Estimated by a model fitted to DFT

Within ML-estimated HSE, the Y_Zr-Se_O associate in HfZrO₄ (hafnium zirconate) (Pc) (chemically ordered alloy) is found to have a pairing energy ((Se_O-Y_Zr)• from Se_O•• + Y_Zr′, positive means attraction) of 0.53 eV. The Liᵢ-Sr_Ga associate in wurtzite gallium(III) nitride was studied in surrogate HSE, where its pairing energy (neutral pair from neutral constituents, positive means attraction) equals 3.22 eV. The Ge_Si-Ba_Si associate in 4H-carborundum (P6₃mc) was studied in surrogate HSE, where its pairing energy ((Ba_Si-Ge_Si)•• from Ba_Si•• + Ge_Si×, positive means attraction) equals 0 eV. Cd on Hf's site next to interstitial F in monoclinic HfO2 (P21/c) was studied in ML-estimated HSE, where its pairing energy ((Cd_Hf-Fᵢ)′′′ from Cd_Hf′′ + Fᵢ′, positive means attraction) equals -0.08 eV.